formula; space group; case; theory; formation energy E_f [eV]
Cd3Si6O9N4; No. 143; neutral V_Si defect, Si-rich; ML-r²SCAN; 11.9